Estimates from a network trained on simulations for real and hypothetical materials (not first-principles results):

compound & method & remark & barrier height ΦBn [eV] \\
\hline
TaN(10-10) [P-62m]/YPO4(110) stack & ML-r2SCAN+rVV10 with HSE06 band edges & this method failed a lab check & 2.80 \\
Zr5Te4(100)/InSe(0001) [P-6m2] stack & ML-r2SCAN+rVV10 with HSE06 band edges & this method failed a lab check & -0.10 \\
Pnma Ni2Si(100) on R-3m KTbS2(10-14) & ML-r2SCAN+rVV10 with HSE06 band edges & this method failed a lab check; 4f levels left out & 1.04 \\
NiGe(011)/AlGaN2(100) [wurtzite (11-20)] stack & ML-r2SCAN+rVV10 with HSE06 band edges & this method failed a lab check & 1.91 \\
I41/amd WB(001) on P42/mnm ZnF2(101) & ML-r2SCAN+rVV10 with HSE06 band edges & this method failed a lab check & 1.68 \\
PdTe2(0001)/AlP(110) stack & ML-r2SCAN+rVV10 with HSE06 band edges & this method failed a lab check & 0.88 \\
HfN(100)/Bi2O2S(021) stack & ML-r2SCAN+rVV10 with HSE06 band edges & this method failed a lab check & -0.76 \\
MgAu(100)/BaSnO3(110) stack & ML-r2SCAN+rVV10 with HSE06 band edges & this method failed a lab check & -0.58 \\
P63/mmc Dy(10-10) on Pbca PdS2(001) & ML-r2SCAN+rVV10 with HSE06 band edges & this method failed a lab check; 4f levels left out & 0.35 \\
RuAl(100)/Sc2Se3(001) stack & ML-r2SCAN+rVV10 with HSE06 band edges & this method failed a lab check & 0.29 \\
TaB2(10-11)/SnSe(100) [Pnma] stack & ML-r2SCAN+rVV10 with HSE06 band edges & this method failed a lab check & 0.19 \\
Co2FeSi(110)/InSe(0001) [P63/mmc] stack & ML-r2SCAN+rVV10 with HSE06 band edges & this method failed a lab check & 0.11 \\
Pa-3 PdAs2(100) on Pbam PbZrO3(011) & ML-r2SCAN+rVV10 with HSE06 band edges & this method failed a lab check & 1.43 \\
R32 Ni3Se2(10-11) on P63/mmc YSF(0001) & ML-r2SCAN+rVV10 with HSE06 band edges & this method failed a lab check & 1.33 \\
Pt2Te3(0001)/Li3Sb(100) stack & ML-r2SCAN+rVV10 with HSE06 band edges & this method failed a lab check & 1.25 \\
I4/mmm TiAl3(001) on P4/nmm LaOF(101) & ML-r2SCAN+rVV10 with HSE06 band edges & this method failed a lab check & 2.35 \\
ScPd3(110)/BaCu2Se2(001) stack & ML-r2SCAN+rVV10 with HSE06 band edges & this method failed a lab check & 1.14 \\
P63/mmc Tb(0001) on Pmn21 AgCu2PS4(010) & ML-r2SCAN+rVV10 with HSE06 band edges & this method failed a lab check; 4f levels left out & 1.55 \\
YRh2(110)/Bi2Te2S(0001) stack & ML-r2SCAN+rVV10 with HSE06 band edges & this method failed a lab check & -0.50 \\
Re(10-10)/InF3(0001) stack & ML-r2SCAN+rVV10 with HSE06 band edges & this method failed a lab check & 0.85 \\
LaSe(100)/InAlZnO4(11-20) [R3m] stack & ML-r2SCAN+rVV10 with HSE06 band edges & this method failed a lab check & 0.06 \\
P63/mmc Os(10-10) on Fm-3m NaBr(100) & ML-r2SCAN+rVV10 with HSE06 band edges & this method failed a lab check & 1.96 \\
Cd(0001)/BiGaO3(001) stack & ML-r2SCAN+rVV10 with HSE06 band edges & this method failed a lab check & 0.13 \\
NbGa3(001)/Ba2SnO4(001) stack & ML-r2SCAN+rVV10 with HSE06 band edges & this method failed a lab check & 0.60 \\
TiSi2(010) [Cmcm]/Gd2O3(110) stack & ML-r2SCAN+rVV10 with HSE06 band edges & this method failed a lab check; 4f levels left out & 1.21 \\
Mg(10-10)/CaPdF6(01-12) stack & ML-r2SCAN+rVV10 with HSE06 band edges & this method failed a lab check & 0.86 \\
I4/mcm Mo2B(211) on Pnma CaSnO3(001), fit 2 & ML-r2SCAN+rVV10 with HSE06 band edges & this method failed a lab check & 0.29 \\
I4/mmm Pt2Si(112) on Cmc21 SrBi2Ta2O9(110) & ML-r2SCAN+rVV10 with HSE06 band edges & this method failed a lab check & 0.77 \\
Al(100)/CdCl2(0001) stack & ML-r2SCAN+rVV10 with HSE06 band edges & this method failed a lab check & 0.46 \\
Fm-3m ThN(111) on Fm-3m Li3Sb(110), fit 2 & ML-r2SCAN+rVV10 with HSE06 band edges & this method failed a lab check & 0.25 \\
Zr3AlN(001)/PbF4(001) stack & ML-r2SCAN+rVV10 with HSE06 band edges & this method failed a lab check & -0.11 \\
NbSb2(20-1)/zinc-blende SiSn(110) stack & ML-r2SCAN+rVV10 with HSE06 band edges & this method failed a lab check & 0.53 \\